A fitted model's guesses (not simulated directly):

Within ML-r²SCAN+rVV10 with HSE06 band edges, a CuBr(100)/cubic C(100) stack is found to have a VBO (CuBr relative to C) of 0.6 eV. Within ML-r²SCAN+rVV10 with HSE06 band edges, P-3m1 SrMg2Sb2(0001) on P63mc CdS(10-10) is found to have a VBO (SrMg2Sb2 relative to CdS) of 1.4 eV. a MgF2(100)/SiO2(100) (I-42d) stack was studied in ML-r²SCAN+rVV10 with HSE06 band edges, where its VBO (MgF2 relative to SiO2) equals -1.3 eV. P-3m1 MgBr2(0001) on C2/c LaNbO4(22-1) was studied in ML-r²SCAN+rVV10 with HSE06 band edges, where its VBO (MgBr2 relative to LaNbO4) equals -0.3 eV. Within ML-r²SCAN+rVV10 with HSE06 band edges, F-43m InP(110) on R-3 SrGeF6(01-12) is found to have a VBO (InP relative to SrGeF6) of 5.8 eV. a BaZrO3(110)/SnO(001) stack was studied in ML-r²SCAN+rVV10 with HSE06 band edges, where its VBO (BaZrO3 relative to SnO) equals -2.9 eV. Within ML-r²SCAN+rVV10 with HSE06 band edges, a RbF(100)/Cu2O(110) stack is found to have a VBO (RbF relative to Cu2O) of -4.3 eV. Within ML-r²SCAN+rVV10 with HSE06 band edges, a Na2Te(111)/OsAl2(101) stack is found to have a VBO (Na2Te relative to OsAl2) of -2.0 eV.